A fitted model's guesses for real and hypothetical materials

crystal, symmetry, method, bulk modulus [GPa]
Li2AuGa8, C2/m, ML-DFT-r2SCAN, 57
orthorhombic Ti₄Mn₂SiB₂, #71, ML-DFT-r2SCAN, 155
cubic TiRuPtZn, #216, ML-DFT-r2SCAN, 224
tetragonal BaEr₃Al₆Zn₂Ag₈, #107, ML-DFT-r2SCAN, 79
orthorhombic La₄N₃H, #72, ML-DFT-r2SCAN, 95
triclinic AcLa₇Ta₄Ti₄N₂₀, #2, ML-DFT-r2SCAN, 176
cubic HfNi₃Ru₄, #229, ML-DFT-r2SCAN, 246
rhombohedral Sn₂OSe, #166, ML-DFT-r2SCAN, 58
rhombohedral Nb₄P₃N, #160, ML-r2SCAN+rVV10, 217
As2OSe2, R3m, ML-r2SCAN+rVV10, 42.0
trigonal LiTh₂Ga₂Si₂N₂, #164, ML-r2SCAN+rVV10, 86
hexagonal LiSrYAs₂, #186, ML-r2SCAN+rVV10, 57
ScMn7V6Ni3Pt4, I4/mmm, ML-DFT-r2SCAN, 136
BaTa4O6, P4/mmm, ML-DFT-r2SCAN, 225
rhombohedral Cr₃HgAs₄F₂₄, #148, ML-r2SCAN+rVV10, 24.7
cubic Sr₈In₂Ge, #221, ML-DFT-r2SCAN, 22.1
monoclinic Na₁₂GaGe₄TaS₁₈, #8, ML-r2SCAN+rVV10, 26.9
monoclinic Y₆Al₂In₅Pt₂, #12, ML-DFT-r2SCAN, 79
hexagonal Sc₃Nb₂Si₃, #193, ML-DFT-r2SCAN, 127
hexagonal YGa₃S₄, #194, ML-r2SCAN+rVV10, 38.4
monoclinic La₃Al₃CrAgSn₃, #12, ML-DFT-PBEsol, 71
hexagonal In₂AlO₄, #194, ML-r2SCAN+U, 149
Ru6Sc5P, Immm, ML-DFT-r2SCAN, 174
rhombohedral Al₂Ga₄FeIr₂Rh₃, #155, ML-DFT-r2SCAN, 204
trigonal SrLaPt₂As₂, #164, ML-DFT-r2SCAN, 93
monoclinic Ga₂AlSbSe₃, #15, ML-r2SCAN+rVV10, 40.4
monoclinic Hg₂Pd₃Se₄, #14, ML-DFT-PBEsol, 73
RhAsSe, Pbca, ML-r2SCAN+rVV10, 145
CsPu2V3O12, C2/c, ML-r2SCAN+U, 61
Zn10W, C2/m, ML-DFT-r2SCAN, 105
cubic Mg₃GeRh, #221, ML-DFT-r2SCAN, 79
trigonal Hf₆ScGe₆SbO₂, #156, ML-DFT-PBEsol, 128